Surrogate-model predictions for possibly hypothetical materials:

| Compound | Symmetry | Case | Theory | Result |
|---|---|---|---|---|
| ZrN/Si (100) contact, with segregated Be | - | - | ML-r²SCAN | interface energy 1.51 J/m² |
| Ga2TaMg2YN6 | Pmn21 | temperature: 300 K | ML-r²SCAN | isotopically pure lattice thermal conductivity 23.8 W/(m K) |
| Cu5AuSi5AlO18 | P1 | - | ML-r2SCANh | estimated band gap 2.57 eV |
| MnCu6Mg2 | C2/m | - | ML-r²SCAN | estimated band gap 0.00 eV |
| GaAs (110) [F-43m] on AgI (110) [F-43m] | - | - | ML-r2SCAN+rVV10 with HSE06 band edges | valence offset (film less substrate) 0.84 eV |
| Ag3Cu2Sr | P6/mmm | (30-31) slab | ML-r²SCAN | surface energy 0.94 J/m2 |
| Hf5Sn3/CdZnTe2 (110) contact | - | - | ML-r²SCAN | interface energy 0.46 J/m² |
| monolayer SnS2 on Pb(100) | - | - | ML-r2SCAN+rVV10 | unrelaxed work of separation 0.46 J/m² |